V(110)/monolayer MoS₂ was studied in ML-r2SCAN+rVV10, where its work of separation without relaxation equals 2.6 J/m^2.
monolayer MoSe2 on Bi(01-12) was studied in ML-r2SCAN+rVV10, where its work of separation without relaxation equals 0.4 J/m^2.
1T-TaS₂/monolayer WSi₂N₄ was studied in ML-r2SCAN+rVV10, where its work of separation without relaxation equals 0.3 J/m^2.
Within ML-r2SCAN+rVV10, Ag(110)/monolayer WSSe (S side down) is found to have a work of separation without relaxation of 0.7 J/m^2.